Estimated by a model fitted to DFT

1. 4H-SiC, Al at the Si position complexed with Sn at the Si position: estimated HSE06 binding energy Eb (positive means attraction) for neutral pair from neutral constituents 0.02 eV
2. monoclinic HfO2, Ni at the Hf position complexed with antisite O on the Hf sublattice: ML-estimated HSE06 binding energy Eb (positive means attraction) for Fermi energy at mid-gap 0.67 eV